# Predictions of a model fitted to DFT for possibly hypothetical materials

According to ML-DFT (r2SCAN), Ba₆OCr₂F₃ (C2/m) has a lowest plasmon excitation energy of 6.9 eV.
At the ML-DFT (r2SCAN) level, Ti₄NSb₂ (Pbam) shows a lowest plasmon excitation energy of 17.4 eV.